ML-HSE06 + spin-orbit coupling predicts that the interface of InP with Ge₀.₈₇₅Si₀.₁₂₅ grown on In₀.₇₅Al₀.₂₅P(110) (remark: this method failed a lab check) has a conduction band discontinuity ΔEc (positive if higher in Si₀.₁₂₅Ge₀.₈₇₅) of -0.22 eV.
ML-HSE06 + spin-orbit coupling predicts that the interface of Zn₀.₈₁₂₅Cd₀.₁₈₇₅S₀.₆₂₅Te₀.₃₇₅ with ZnTe₀.₄₃₇₅S₀.₅₆₂₅ grown on Ge(110) (remark: this method failed a lab check) has a conduction band discontinuity ΔEc (positive if higher in ZnS₀.₅₆₂₅Te₀.₄₃₇₅) of 0.30 eV.
ML-HSE06 + spin-orbit coupling predicts that the interface of In₀.₉₃₇₅Ga₀.₀₆₂₅As₀.₅P₀.₄₃₇₅Sb₀.₀₆₂₅ with In₀.₄₃₇₅Al₀.₅₆₂₅As₀.₉₃₇₅Sb₀.₀₆₂₅ grown on InP(001) (remark: this method failed a lab check) has a conduction band discontinuity ΔEc (positive if higher in In₀.₄₃₇₅Al₀.₅₆₂₅As₀.₉₃₇₅Sb₀.₀₆₂₅) of 0.55 eV.
ML-HSE06 + spin-orbit coupling gives GaAs0.4375P0.4375Sb0.125/In0.25Al0.75As0.375P0.625 on GaAs(001) (remark: this method failed a lab check) a conduction band discontinuity ΔEc (positive if higher in In₀.₂₅Al₀.₇₅As₀.₃₇₅P₀.₆₂₅) of -0.17 eV.
ML-HSE06 + spin-orbit coupling gives the interface of Ga₀.₆₈₇₅Al₀.₃₁₂₅As with GaAs₀.₁₈₇₅P₀.₄₃₇₅Sb₀.₃₇₅ grown on GaAs(001) (remark: this method failed a lab check) a conduction band discontinuity ΔEc (positive if higher in GaAs₀.₁₈₇₅P₀.₄₃₇₅Sb₀.₃₇₅) of 0.11 eV.
ML-HSE06 + spin-orbit coupling predicts that Si/Si0.09375Ge0.90625 on Si0.3125Ge0.6875(001) (remark: this method failed a lab check) has a conduction band discontinuity ΔEc (positive if higher in Si₀.₀₉₃₇₅Ge₀.₉₀₆₂₅) of 0.73 eV.
ML-HSE06 + spin-orbit coupling predicts that the interface of Mg₀.₃₇₅Hg₀.₆₂₅S with In₀.₆₈₇₅Al₀.₃₁₂₅As₀.₅₆₂₅P₀.₄₃₇₅ grown on GaSb(001) (remark: this method failed a lab check) has a conduction band discontinuity ΔEc (positive if higher in In₀.₆₈₇₅Al₀.₃₁₂₅As₀.₅₆₂₅P₀.₄₃₇₅) of 0.51 eV.
ML-HSE06 + spin-orbit coupling predicts that the interface of Al₀.₃₁₂₅Ga₀.₆₈₇₅P₀.₈₁₂₅Sb₀.₁₈₇₅ with Ga₀.₆₈₇₅Al₀.₃₁₂₅As grown on GaP(001) (remark: this method failed a lab check) has a conduction band discontinuity ΔEc (positive if higher in Al₀.₃₁₂₅Ga₀.₆₈₇₅As) of 0.17 eV.
ML-HSE06 + spin-orbit coupling gives the interface of Ge₀.₇₁₈₇₅Si₀.₂₈₁₂₅ with Ge₀.₂₈₁₂₅Si₀.₇₁₈₇₅ grown on Si(001) (remark: this method failed a lab check) a conduction band discontinuity ΔEc (positive if higher in Si₀.₇₁₈₇₅Ge₀.₂₈₁₂₅) of -0.17 eV.
ML-HSE06 + spin-orbit coupling gives the interface of Ga₀.₁₈₇₅Al₀.₈₁₂₅P with In₀.₃₇₅Al₀.₅Ga₀.₁₂₅As₀.₈₇₅P₀.₁₂₅ grown on GaP(001) (remark: this method failed a lab check) a conduction band discontinuity ΔEc (positive if higher in In₀.₃₇₅Al₀.₅Ga₀.₁₂₅As₀.₈₇₅P₀.₁₂₅) of 0.11 eV.
ML-HSE06 + spin-orbit coupling gives In0.125Ga0.875As/In0.6875Al0.3125P on GaSb(001) (remark: this method failed a lab check) a conduction band discontinuity ΔEc (positive if higher in In₀.₆₈₇₅Al₀.₃₁₂₅P) of 0.67 eV.
ML-HSE06 + spin-orbit coupling gives Hg0.25Mg0.75Se/InAs on GaSb(110) (remark: this method failed a lab check) a conduction band discontinuity ΔEc (positive if higher in InAs) of -0.63 eV.
ML-HSE06 + spin-orbit coupling gives the interface of Mg₀.₅₆₂₅Hg₀.₄₃₇₅S with In₀.₉₃₇₅Al₀.₀₆₂₅As₀.₄₃₇₅Sb₀.₅₆₂₅ grown on InP(110) (remark: this method failed a lab check) a conduction band discontinuity ΔEc (positive if higher in In₀.₉₃₇₅Al₀.₀₆₂₅As₀.₄₃₇₅Sb₀.₅₆₂₅) of 0.17 eV.
ML-HSE06 + spin-orbit coupling gives the interface of Ga₀.₈₁₂₅In₀.₁₈₇₅As with AlSb₀.₃₇₅P₀.₆₂₅ grown on GaAs(001) (remark: this method failed a lab check) a conduction band discontinuity ΔEc (positive if higher in AlP₀.₆₂₅Sb₀.₃₇₅) of 0.15 eV.
ML-HSE06 + spin-orbit coupling gives the interface of GaAs with AlSb₀.₂₅As₀.₇₅ grown on In₀.₃₇₅Ga₀.₆₂₅As(001) (remark: this method failed a lab check) a conduction band discontinuity ΔEc (positive if higher in AlAs₀.₇₅Sb₀.₂₅) of 0.39 eV.
ML-HSE06 + spin-orbit coupling gives the interface of Ga₀.₇₅In₀.₂₅N with Ga₀.₃₁₂₅Al₀.₆₈₇₅N grown on ZnO(0001) (remark: this method failed a lab check) a conduction band discontinuity ΔEc (positive if higher in Al₀.₆₈₇₅Ga₀.₃₁₂₅N) of 1.41 eV.
ML-HSE06 + spin-orbit coupling predicts that In0.25Ga0.75P/GaAs0.9375P0.0625 on AlAs(001) (remark: this method failed a lab check) has a conduction band discontinuity ΔEc (positive if higher in GaAs₀.₉₃₇₅P₀.₀₆₂₅) of -0.22 eV.
ML-HSE06 + spin-orbit coupling gives the interface of Ga₀.₁₈₇₅Al₀.₈₁₂₅As with In₀.₁₂₅Al₀.₈₇₅As₀.₁₂₅P₀.₈₇₅ grown on GaAs(001) (remark: this method failed a lab check) a conduction band discontinuity ΔEc (positive if higher in In₀.₁₂₅Al₀.₈₇₅As₀.₁₂₅P₀.₈₇₅) of -0.37 eV.
ML-HSE06 + spin-orbit coupling gives the interface of Al₀.₆₈₇₅Ga₀.₃₁₂₅P₀.₈₁₂₅Sb₀.₁₈₇₅ with Ge grown on GaAs(110) (remark: this method failed a lab check) a conduction band discontinuity ΔEc (positive if higher in Ge) of 0.04 eV.
ML-HSE06 + spin-orbit coupling predicts that the interface of InAs with Cd₀.₁₈₇₅Mg₀.₈₁₂₅S₀.₁₂₅Se₀.₈₇₅ grown on InAs₀.₁₂₅P₀.₈₇₅(001) (remark: this method failed a lab check) has a conduction band discontinuity ΔEc (positive if higher in Cd₀.₁₈₇₅Mg₀.₈₁₂₅S₀.₁₂₅Se₀.₈₇₅) of 1.02 eV.
ML-HSE06 + spin-orbit coupling gives the interface of AlAs with Al₀.₁₈₇₅Ga₀.₈₁₂₅As₀.₇₅P₀.₂₅ grown on GaAs(001) (remark: this method failed a lab check) a conduction band discontinuity ΔEc (positive if higher in Al₀.₁₈₇₅Ga₀.₈₁₂₅As₀.₇₅P₀.₂₅) of 0.16 eV.
ML-HSE06 + spin-orbit coupling gives In0.0625Ga0.9375N/In0.125Al0.875N on AlN(10−10) (remark: this method failed a lab check) a conduction band discontinuity ΔEc (positive if higher in In₀.₁₂₅Al₀.₈₇₅N) of 0.69 eV.
ML-HSE06 + spin-orbit coupling predicts that the interface of InP₀.₇₅As₀.₂₅ with AlP grown on GaSb(001) (remark: this method failed a lab check) has a conduction band discontinuity ΔEc (positive if higher in AlP) of 0.16 eV.
ML-HSE06 + spin-orbit coupling predicts that ZnS0.75Se0.25/Al0.875Ga0.125As on GaAs(001) (remark: this method failed a lab check) has a conduction band discontinuity ΔEc (positive if higher in Al₀.₈₇₅Ga₀.₁₂₅As) of 0.18 eV.